Estimated by a model fitted to DFT

estimated r2SCAN+rVV10 run on Fm-3m ScSb(100) on C2/m Ga2O3(100) (remark: this method failed a lab check: work of separation) finished: work of separation = 0.6 J/m²
estimated r2SCAN+rVV10 run on orthorhombic CaZrO3(010)/orthorhombic AlInN2(100) [wurtzite (11-20)] interface finished: work of separation = 2.9 J/m²
estimated r2SCAN+rVV10 run on CsCl-type TmTl(111)/tetragonal SrS2(001) interface (remark: this method failed a lab check: work of separation) finished: work of separation = 2.6 J/m²
estimated r2SCAN+rVV10 run on hexagonal MgB2(10-11)/C15 YRh2(111) interface finished: work of separation = 3.1 J/m²
estimated r2SCAN+rVV10 run on rhombohedral LiTaO3(11-20)/orthorhombic TlF3(010) interface finished: work of separation = 1.9 J/m²
estimated r2SCAN+rVV10 run on cubic ScPd3(100)/cubic Nb3Pt(100) interface finished: work of separation = 4.1 J/m²
estimated r2SCAN+rVV10 run on hexagonal CdSe(11-20)/cubic SrCl2(110) interface finished: work of separation = 0.3 J/m²
estimated r2SCAN+rVV10 run on cubic CoSi(100)/tetragonal Co2B(101) interface finished: work of separation = 4 J/m²
estimated r2SCAN+rVV10 run on Cu3Au-type PaIr3(110)/cubic LaS(100) interface finished: work of separation = 2.6 J/m²
estimated r2SCAN+rVV10 run on Fd-3m Bi2Ru2O7(110) on P42/nmc HfO2(100) (remark: this method failed a lab check: work of separation) finished: work of separation = 2.9 J/m²
estimated r2SCAN+rVV10 run on orthorhombic Pd7Se4(010)/orthorhombic PdSi(101) interface finished: work of separation = 2.4 J/m²
estimated r2SCAN+rVV10 run on hexagonal NbSi2(10-10)/cubic HfN(100) interface finished: work of separation = 2.7 J/m²
estimated r2SCAN+rVV10 run on cubic RuAl(100)/monoclinic HfO2(11-1) interface (remark: this method failed a lab check: work of separation) finished: work of separation = 2.2 J/m²
estimated r2SCAN+rVV10 run on orthorhombic TiGe2(010)/trigonal CaCd2As2(0001) interface (remark: this method failed a lab check: work of separation) finished: work of separation = 0.9 J/m²
estimated r2SCAN+rVV10 run on Fm-3m Ac(111) on P4/mmm K2PdCl4(100) (remark: this method failed a lab check: work of separation) finished: work of separation = 2 J/m²
estimated r2SCAN+rVV10 run on cubic PtSn2(111)/cubic ScB12(111) interface finished: work of separation = 1.8 J/m²